* Sr3Hf2Ni3Pb4O18 (P21/c): ML-r2SCAN second-order elastic constant C66 64.9 GPa